Please note that all values here are machine-learned estimates of the indicated method's results, not actual calculations or measurements. Some random noise has been added.

With the surrogate HSE06 functional, the pair stabilization energy (energy saved by combining two neutral defects into a neutral complex) for H at a site normally held by S next to a single Si atom replacing S in WS2 (P63/mmc) works out to about 0.7 eV.
Property: binding energy (cost of moving the two defects far apart, all species neutral); system: a pair of adjacent defects in SiO2 comprising an extra F atom between lattice sites and the Zn_Si substitutional defect; surrogate HSE06 value: 2.1 eV.
Evaluating the defect-pair binding energy (all species neutral, positive for attraction) for a pair of adjacent defects in Hf0.5Zr0.5O2 in hafnia's polar orthorhombic form, with Hf and Zr in alternate (001) planes comprising interstitial Mn and Fe at an interstitial site with surrogate HSE06 gives 0.64 eV.
For the defect binding energy (pair and separate parts all uncharged, positive means bound) of the defect formed when a vacant O site captures a single Nb interstitial in In2O3, surrogate HSE06 yields 0.04 eV.
Turning to Pt at a site normally held by Si and an extra Zr atom between lattice sites side by side in 3C-SiC, the surrogate HSE06 defect binding energy (pair and separate parts all uncharged, positive means bound) amounts to 4.78 eV.
What does surrogate HSE06 give for the binding energy (separated minus paired, all defects neutral) of the H-on-O substitution immediately neighbouring one Sc atom in an interstitial position in fluorite CeO2? about 2.25 eV.
For the pairing energy (isolated neutral defects minus neutral pair, positive if bound) for a complex of Nb at an interstitial site and the Te-on-O substitution at nearest-neighbour separation in zircon, ZrSiO4, the surrogate HSE06 value is 0.6 eV.
We report the surrogate HSE06 complex binding energy (sum of the two neutral formation energies minus that of the neutral pair) for the V_As defect with the Ta_i defect as its nearest neighbour in BAs (F-43m) as about 4.36 eV.
The surrogate HSE06 number for the defect-defect binding energy of the first-neighbour pair formed by Br on the O sublattice and Ni at an interstitial site in wurtzite BeO (remark: all defects neutral) is 0.1 eV.
Within the surrogate HSE06 approximation, the binding energy (separated minus paired, all defects neutral) for Zn substituting for Hf immediately neighbouring one Te atom in place of a host O atom in HfZrO4 (Pc) takes the value 4.04 eV.
The value we adopt for the surrogate HSE06 binding energy (cost of moving the two defects far apart, all species neutral) of one Se atom in place of a host Te atom immediately neighbouring interstitial O in zinc-blende ZnTe is 0.8 eV.
The pair stabilization energy (energy saved by combining two neutral defects into a neutral complex) obtained with surrogate HSE06 for Ta substituting for Sc paired with Sb substituting for O at nearest-neighbour distance in Sc2O3 is 2.25 eV.
Surrogate HSE06 | a defect pair in zinc-blende CdTe with S at a site normally held by Te next to the Mo-on-Cd substitution | pair binding energy (neutral charge states, negative if unbound) | about 0.5 eV
Result for the centre in monolayer MoSe2 resulting from the capture of a single vanadium adatom by a vacancy left by a missing Mo atom, surrogate HSE06 level, pair stabilization energy (energy saved by combining two neutral defects into a neutral complex): about 6.2 eV.
The surrogate HSE06 binding energy (neutral pair relative to its separate neutral parts, positive if bound) for a complex of interstitial Sc and Mn at an interstitial site at nearest-neighbour separation in zinc-blende CdTe is 1.52 eV.
Based on surrogate HSE06, the pair stabilization energy (energy saved by combining two neutral defects into a neutral complex) for Bi substituting for O in the first coordination shell of Ca at a site normally held by Al in Al2O3 (R-3c) is estimated at about 1.9 eV.
Entry for Y substituting for B in the first coordination shell of the Br-on-N substitution in cubic BN: surrogate HSE06 binding energy (cost of moving the two defects far apart, all species neutral) = 0.0 eV.
Applied to substitutional O on the Se site immediately neighbouring the H adatom in monolayer MoSe2 (remark: all defects neutral), surrogate HSE06 gives the defect-defect binding energy as 1.11 eV.
